Predictions of a model fitted to DFT for real and hypothetical materials (not first-principles results).

Calculations on a (010) slab of AsNiSc2 (space group Pmc2_1) with ML-RPBE yield an adsorption energy of H by RPBE of -0.72 eV.
Calculations on a (103) slab of Mn4MoV5 (space group P4/mmm) with ML-r2SCAN yield an adsorption energy of OH by r2SCAN of -1.98 eV.
Calculations on a (001) slab of PdRh3 (space group Cmcm) with ML-BEEF-vdW, on RPBE's structures yield an adsorption energy of CO by BEEF-vdW of -1.77 eV.
Calculations on a (001) slab of MgRhZn2 (space group P4/mmm) with ML-RPBE yield an adsorption energy of H by RPBE of -0.10 eV.
With an ML model of the study of adsorption in HSE06+D4 (starting from r²SCAN's structures), we obtain for the (201) surface of BaCr2Te4 (space group C2/m) an adsorption energy of H by HSE06+D4 of 0.47 eV.
With an ML model of the study of adsorption in HSE06+D4 (starting from r²SCAN's structures), we obtain for the (31-2) surface of Tl4Ni7(PO4)6 (space group Cm) an adsorption energy of H by HSE06+D4 of -0.16 eV.
With ML-r2SCAN, we obtain for the (100) surface of Cu2CaGeTe4 (space group I-4) an adsorption energy of CO by r2SCAN of -0.77 eV.
With an ML model of the study of adsorption in HSE06 (starting from r²SCAN's structures), we obtain for a (10-2) slab of Al2B14Be2U (space group P2_1/m) an adsorption energy of O by HSE06 of -1.94 eV.
Calculations on the (10-1) surface of RuSiBa (space group P21/c) with an ML model of the study of adsorption in HSE06 (starting from r²SCAN's structures) yield an adsorption energy of C by HSE06 of 2.68 eV.
Calculations on the (10-12) surface of K11Zr24N36 (space group P-31m) with an ML model of the study of adsorption in HSE06+D4 (starting from r²SCAN's structures) yield an adsorption energy of O by HSE06+D4 of -0.17 eV.
Calculations on the (001) surface of TiCoP (space group Pnma) with an ML model of the study of adsorption in HSE06+D4 (starting from r²SCAN's structures) yield an adsorption energy of O by HSE06+D4 of -1.81 eV.
With ML-r2SCAN, we obtain for a (100) slab of N4TiY3 (space group Pm-3m) an adsorption energy of F by r2SCAN of -2.47 eV.
Calculations on the (010) surface of Pm3Si5 (space group Fdd2) with ML-RPBE yield an adsorption energy of H by RPBE of -0.26 eV.
Calculations on a (11-1) slab of InOSc3 (space group Cm) with ML-RPBE yield an adsorption energy of O by RPBE of -3.43 eV.
With ML-RPBE, we obtain for a (010) slab of O8PbRu3 (space group Immm) an adsorption energy of O by RPBE of 2.20 eV.
With ML-RPBE, we obtain for a (91-1) slab of CsHf2Si3Te6Zr4 (space group C2/m) an adsorption energy of H by RPBE of 0.12 eV.
Calculations on a (011) slab of AsK2P2 (space group Fmmm) with ML-RPBE yield an adsorption energy of CO by RPBE of -0.08 eV.
With ML-RPBE, we obtain for a (010) slab of Mn24Ti5 (space group Cm) an adsorption energy of S by RPBE of -2.89 eV.
With ML-RPBE, we obtain for a (100) slab of Cr4O11Sr4 (space group Amm2) an adsorption energy of C by RPBE of 3.48 eV.
Calculations on a (100) slab of BaCu2O (space group P4/nmm) with ML-RPBE yield an adsorption energy of N by RPBE of 0.76 eV.
Calculations on the (001) surface of Hf2ScNi2BC2 (space group P4/nmm) with ML-RPBE yield an adsorption energy of O by RPBE of -0.48 eV.
With ML-RPBE, we obtain for a (210) slab of CeCuGe (space group Pnma) an adsorption energy of N by RPBE of -0.94 eV.
Calculations on a (111) slab of NpSn3 (space group Pm-3m) with an ML model of the study of adsorption in HSE06+D4 (starting from r²SCAN's structures) yield an adsorption energy of S by HSE06+D4 of -1.30 eV.
Calculations on a (121) slab of AgMg3O12P3Pd (space group Imma) with an ML model of the study of adsorption in HSE06 (starting from r²SCAN+rVV10's structures) yield an adsorption energy of CO by HSE06 of -0.98 eV.
With an ML model of the study of adsorption in HSE06 (starting from r²SCAN's structures), we obtain for a (113) slab of Mn2Ti3V (space group P4/mmm) an adsorption energy of CO by HSE06 of -3.31 eV.
With an ML model of the study of adsorption in HSE06+D4 (starting from r²SCAN's structures), we obtain for a (10-11) slab of BiCrFe2O6 (space group R3) an adsorption energy of H2O by HSE06+D4 of -1.03 eV.
With ML-RPBE, we obtain for the (10-10) surface of Mn6RhSb2 (space group P-62m) an adsorption energy of O by RPBE of -0.99 eV.
Calculations on a (0001) slab of Fe3Zn (space group P6_3/mmc) with ML-RPBE yield an adsorption energy of C by RPBE of 1.90 eV.
Calculations on a (-111) slab of KTe16Ti12 (space group P-1) with an ML model of the study of adsorption in HSE06+D4 (starting from r²SCAN's structures) yield an adsorption energy of H by HSE06+D4 of -0.85 eV.
With ML-RPBE, we obtain for the (201) surface of Ba2Pt2In (space group P4/mbm) an adsorption energy of O by RPBE of -0.46 eV.
With an ML model of the study of adsorption in HSE06 (starting from r²SCAN+rVV10's structures), we obtain for a (001) slab of In6Sc5 (space group P4/mmm) an adsorption energy of CO by HSE06 of -1.92 eV.
With ML-RPBE, we obtain for the (001) surface of BiRhRuO6 (space group C2) an adsorption energy of H by RPBE of -1.11 eV.